Machine-learning estimates, not calculations

{"compound": "cubic Ir₃Ge₇(110) on a cubic RbBr(110) substrate", "method": "surrogate r²SCAN+rVV10", "remark": "this method failed a lab check: work of separation", "work of separation [J/m²]": 0.46}
{"compound": "rosiaite-type PbSb₂O₆(10-11) on a chalcopyrite CaGeN₂(100) substrate", "method": "surrogate r²SCAN+rVV10", "work of separation [J/m²]": 2.15}
{"compound": "tetragonal NbAs(101) on an orthorhombic AuSn₄(010) substrate", "method": "surrogate r²SCAN+rVV10", "work of separation [J/m²]": 1.72}
{"compound": "tetragonal NbPd₃(101) on a monoclinic MoO₂(10-1) substrate", "method": "surrogate r²SCAN+rVV10", "work of separation [J/m²]": 3.15}
{"compound": "rhombohedral MgPdF₆(01-12) on a monoclinic LuNbO₄(010) substrate", "method": "surrogate r²SCAN+rVV10", "work of separation [J/m²]": 0.76}
{"compound": "Pm-3m ErMg(111) on Pm-3m VIr3(111)", "method": "surrogate r²SCAN+rVV10", "work of separation [J/m²]": 3.87}
{"compound": "P63/mmc Mg(10-11) on Pnma GdScO3(001)", "method": "surrogate r²SCAN+rVV10", "remark": "this method failed a lab check: work of separation", "work of separation [J/m²]": 1.13}
{"compound": "Li(110) on Al-ended V2AlC(0001) (211 MAX structure)", "method": "surrogate r²SCAN+rVV10", "remark": "this method has passed no lab check, and failed one on pairs that react", "work of separation [J/m²]": 1.82}
{"compound": "hexagonal PtSn(10-10) on a tetragonal BaWO₄(001) substrate", "method": "surrogate r²SCAN+rVV10", "remark": "this method failed a lab check: work of separation", "work of separation [J/m²]": 0.46}
{"compound": "Pn-3m Cu2O(111) on I-42d AgGaSe2(103)", "method": "surrogate r²SCAN+rVV10", "work of separation [J/m²]": 1.12}
{"compound": "P2/c InNbO4(110) on Cmcm TlI(001)", "method": "surrogate r²SCAN+rVV10", "work of separation [J/m²]": 0.55}
{"compound": "anti-ThCr2Si2-type Gd₂BiO₂(103) on an orthorhombic Li₂PdO₂(001) substrate", "method": "surrogate r²SCAN+rVV10", "remark": "this method failed a lab check: work of separation", "work of separation [J/m²]": 1.07}
{"compound": "P63/mmc Co(10-11) on P63/mmc Be(10-11)", "method": "surrogate r²SCAN+rVV10", "work of separation [J/m²]": 4.7}
{"compound": "CrB-type NiB(010) on a tetragonal TaTe₄(100) substrate", "method": "surrogate r²SCAN+rVV10", "work of separation [J/m²]": 1}
{"compound": "body-centered tetragonal In(001) on a monoclinic Sc₂Si₂O₇(010) substrate", "method": "surrogate r²SCAN+rVV10", "remark": "this method failed a lab check: work of separation", "work of separation [J/m²]": 0.69}
{"compound": "L12 VIr₃(110) on an orthorhombic CaAg(001) substrate", "method": "surrogate r²SCAN+rVV10", "work of separation [J/m²]": 3.35}